crystal; symmetry; system; theory; remark; result
KSb0.75Ta0.25O3–Pb0.5Ba0.5TiO3 heterointerface, coherently strained to (001)-oriented K0.5Na0.5NbO3; -; -; an ML model of a dielectric-dependent hybrid + spin-orbit coupling; this method failed a lab check; CBO (Ba0.5Pb0.5TiO3 − KTa0.25Sb0.75O3) 0.81 eV
ordered Sb2Se1.5S1.5; Pmc2_1; Br_Se, in the growth regime where the defect forms most readily; ML-r2SCAN+rVV10 with HSE06 band edges; further charges may be stable; midgap formation energy 0.07 eV
PtSn4 on c-BN(001); -; -; ML-r2SCAN; -; interface energy per unit area 4.66 J/m²
corundum-structured gallium oxide (01−12) with a copper (001) overlayer; -; -; ML-r2SCAN+rVV10 with HSE06 band edges; -; barrier height ΦBn 1.34 eV
Ag3SbSe2S2; C2; Ag vacancy, in the growth that favours it most; ML-r2SCAN+rVV10 with HSE06 band edges; further charges may be stable; midgap formation energy 0.52 eV
CdSiAsP; Cc; (010)-oriented surface; ML-r2SCAN+D4; -; surface energy γ 0.77 J/m²
MoSnAg4TaHf; P4/nmm; -; ML-r2SCAN; -; G 42.7 GPa
CoInU2LaO10; P2_1/c; -; ML-HSE06; -; predicted band gap Eg 3.01 eV
BaGe0.75Zr0.25O3–PbTi0.75Hf0.25O3 heterointerface, coherently strained to (001)-oriented SrTiO3; -; -; an ML model of a dielectric-dependent hybrid + spin-orbit coupling; this method failed a lab check; CBO (PbHf0.25Ti0.75O3 − BaZr0.25Ge0.75O3) -0.43 eV
MgTa2SiO8; I-4m2; -; ML-HSE06; -; ΔEf -2.90 eV/atom
Mo2ZrSe3; P21/m; -; ML-r2SCAN+rVV10; -; predicted band gap Eg 0.00 eV
PrBr3; Cmcm; (112) surface, from the bulk band edges; ML-HSE06; 4f levels left out; E_vac − E_VBM 7.53 eV
Ba0.5Sr0.5Hf0.5Sn0.5O3–lanthanum indate heterointerface, coherently strained to (001)-oriented PbHf0.25Sn0.75O3; -; -; an ML model of a dielectric-dependent hybrid + spin-orbit coupling; this method failed a lab check; VBO (Ba0.5Sr0.5Hf0.5Sn0.5O3 − LaInO3) -0.72 eV
cubic platinum (111)/tetragonal thorium oxyselenide (001) interface; -; -; ML-r2SCAN+rVV10 with HSE06 band edges; this method failed a lab check; barrier height ΦBn 0.02 eV
Lu4Gd2Rb3Te3Se6; Immm; (011)-oriented surface; ML-r2SCAN; -; workfunction 2.59 eV
a-Si-Ge-S (24 at.% Ge and 20 at.% S, balance Si); -; -; ML-r2SCAN+rVV10; a learned potential made the glass; energy of formation -0.03 eV/atom
La2Se3O9; Pnma; F_O, in the growth regime where the defect forms most readily; ML-r2SCAN with HSE06 band edges; further charges may be stable; midgap formation energy 0.98 eV
chromium nickel arsenide CrNiAs2; Pnnm; -; ML-r2SCAN, quasi-harmonic to first order; -; r2SCAN-calculated average linear thermal expansivity at T = 300 K 13.3 10⁻⁶/K
zinc palladium fluoride Zn2PdF8; C2/m; (021)-oriented surface, from the bulk band edges; ML-HSE06; -; E_vac − E_VBM 10.87 eV
La4Hf20Zr6N25; C2/m; -; ML-r2SCAN; -; ΔEf -1.76 eV/atom
potassium niobate–KNb0.75Ta0.25O3 heterointerface, coherently strained to (001)-oriented Ba0.5Sr0.5ZrO3; -; -; an ML model of a dielectric-dependent hybrid + spin-orbit coupling; this method failed a lab check; VBO (KNbO3 − KTa0.25Nb0.75O3) 0.10 eV
CaY5Te6F11; Cc; -; ML-r2SCAN; -; ε_inf 6.52
Hg0.25Zn0.75Se0.625Te0.375–Mg0.6875Zn0.3125Te heterointerface, coherently strained to (001)-oriented InP; -; -; ML-HSE06 + spin-orbit coupling; this method failed a lab check; VBO (Hg0.25Zn0.75Se0.625Te0.375 − Zn0.3125Mg0.6875Te) 0.03 eV
LaSc0.75Al0.25O3–strontium hafnate heterointerface, coherently strained to (001)-oriented LaAl0.75In0.25O3; -; -; an ML model of a dielectric-dependent hybrid + spin-orbit coupling; this method failed a lab check; CBO (SrHfO3 − LaAl0.25Sc0.75O3) -0.46 eV
HfMg2Nb3 intermetallic; Cmmm; -; ML-PBEsol; -; G 33.8 GPa
BeGeSe2Cl2; I-42d; -; ML-r2SCAN; -; ΔEf -0.92 eV/atom
MgPd2Tl intermetallic; P6_3/mmc; (0001)-oriented surface; ML-r2SCAN; -; workfunction 3.90 eV
potassium thallium bismuth fluoride KTlBiF6; P3; -; ML-r2SCAN; -; conduction-band effective mass 2.46 mₑ
a-ZrO2/largely disordered titanium interface, with 7 O/nm² at the interface; -; -; ML-r2SCAN; "a learned potential made the glass; this method failed a lab check"; EWF 3.60 eV
Fm-3m GeTe(110) on Cmcm Zr3AlN(010), fit 3; -; -; ML-r2SCAN+rVV10; this method failed a lab check; W_sep 3.10 J/m²
Zn3Y3AsP2O3; P4/nmm; Si_P; ML-r2SCAN with HSE06 band edges; further charges may be stable; (0/1−) thermodynamic transition level above the valence band edge 0.16 eV
hafnium vanadium silicide HfVSi; P4/nmm; -; ML-r2SCAN; -; room-temperature resistivity 15.6 micro-ohm cm